# Neural-network predictions for materials that may not exist

Calculations on a neutral O vacancy in Nb12O3N8 in P63/mcm (O-rich) with ML-r²SCAN yield a ΔEf of 3.90 eV.

With ML-r²SCAN, we obtain for the neutral V(Ge) defect in FeGeAsO in Pmc2_1, #26 (Ge-rich limit) a ΔEf of 1.08 eV.

Calculations on the neutral V(Nb) defect in Nb5O6 in P6_3/mcm, #193 (Nb-rich limit) with ML-r²SCAN yield a ΔEf of 1.43 eV.

With ML-r²SCAN, we obtain for the neutral V(Ni) defect in NiCuAl2 in Fm-3m, #225 (Ni-rich limit) a ΔEf of 1.00 eV.

With ML-r²SCAN, we obtain for the neutral V(Se) defect in KLa2AlSe5 in I4/mcm, #140 (Se-rich limit) a ΔEf of 3.02 eV.

With ML-r²SCAN, we obtain for a neutral O vacancy in LaIn(YO3)2 in R-3 (O-rich) a ΔEf of 5.22 eV.

With ML-r²SCAN, we obtain for a neutral Hg vacancy in Zn3HgPIrSe5 in I-42m (Hg-rich) a ΔEf of 0.84 eV.

Calculations on the neutral V(Bi) defect in Y3BiO6 in Cmc2_1, #36 (Bi-rich limit) with ML-r²SCAN yield a ΔEf of 3.70 eV.

With ML-r²SCAN, we obtain for the neutral V(O) defect in BaRu2O6 in P-31m, #162 (O-rich limit) a ΔEf of 3.20 eV.

With ML-r²SCAN+rVV10, we obtain for the neutral V(N) defect in Sr2TaN3 in C2/c, #15 (N-rich limit) a ΔEf of 3.78 eV.

Calculations on the neutral V(O) defect in Be2SiO4 (beryllium orthosilicate) in Fd-3m, #227 (O-rich limit) with ML-r²SCAN+U yield a ΔEf of 6.99 eV.

With ML-r²SCAN, we obtain for the neutral V(Se) defect in Nb3W5InSe in I4mm, #107 (Se-rich limit) a ΔEf of 2.55 eV.

Calculations on the neutral V(Zn) defect in Cr3Ni12Zn in P4/mmm, #123 (Zn-rich limit) with ML-r²SCAN yield a ΔEf of 2.30 eV.

Calculations on the neutral V(Ni) defect in NiPd2Zn2Ge in P2_12_12_1, #19 (Ni-rich limit) with ML-r²SCAN yield a ΔEf of 0.73 eV.

Calculations on a neutral Ba vacancy in LaBa3Al2Rh2O12 in Pn-3 (Ba-rich) with ML-r²SCAN yield a ΔEf of 8.24 eV.

With ML-r²SCAN, we obtain for the neutral V(Sr) defect in SrNi2O3 in Cmmm, #65 (Sr-rich limit) a ΔEf of 6.18 eV.

With ML-r²SCAN+U, we obtain for the neutral V(O) defect in trirutile Al2TeO6 (O-rich limit) a ΔEf of 3.40 eV.

Calculations on the neutral V(Se) defect in Ag2MgGeSe4 in I-4, #82 (Se-rich limit) with ML-r²SCAN yield a ΔEf of 2.10 eV.

With ML-r²SCAN+rVV10, we obtain for the neutral V(Zn) defect in Th2TaZnP2 in P-6m2, #187 (Zn-rich limit) a ΔEf of 1.46 eV.

Calculations on the neutral V(O) defect in Mg4MnTiO8 in Cmmm, #65 (O-rich limit) with ML-r²SCAN+U yield a ΔEf of 3.84 eV.

With ML-r²SCAN, we obtain for a neutral La vacancy in LaCeNiCu2 in Cmcm (La-rich) a ΔEf of 2.77 eV.

With ML-r²SCAN+rVV10, we obtain for the neutral V(Y) defect in Y3AlSi in Pm-3m, #221 (Y-rich limit) a ΔEf of 2.49 eV.

Calculations on the neutral V(Ta) defect in TaRhPt in Imm2, #44 (Ta-rich limit) with ML-r²SCAN yield a ΔEf of 3.21 eV.

Calculations on a neutral Se vacancy in Sb8Se9Te3 in P-1 (Se-rich) with ML-r²SCAN+rVV10 yield a ΔEf of 1.59 eV.

With ML-r²SCAN, we obtain for the neutral V(Y) defect in YDy3S6 in P2_1/m, #11 (Y-rich limit) a ΔEf of 8.69 eV.

With ML-r²SCAN, we obtain for the neutral V(Zn) defect in Ag3Zn2Al2 in P-1, #2 (Zn-rich limit) a ΔEf of 0.21 eV.

Calculations on a neutral Ni vacancy in NiTe6O13 in R-3 (Ni-rich) with ML-r²SCAN+U yield a ΔEf of 4.76 eV.

With ML-r²SCAN+rVV10, we obtain for the neutral V(Sb) defect in PtSbSe4 in C2/m, #12 (Sb-rich limit) a ΔEf of 1.96 eV.

Calculations on a neutral Sn vacancy in Sn2Cl in P63/mmc (Sn-rich) with ML-r²SCAN yield a ΔEf of 0.44 eV.

With ML-r²SCAN, we obtain for the neutral V(Na) defect in Na4Cr23 in Pm-3n, #223 (Na-rich limit) a ΔEf of 0.86 eV.

With ML-r²SCAN+U, we obtain for the neutral V(Ge) defect in Ca3Si2Ni3Ge4O18 in P2_1/c, #14 (Ge-rich limit) a ΔEf of 8.44 eV.

With ML-r²SCAN, we obtain for the neutral V(C) defect in Nb3C2 in P-3m1, #164 (C-rich limit) a ΔEf of 1.75 eV.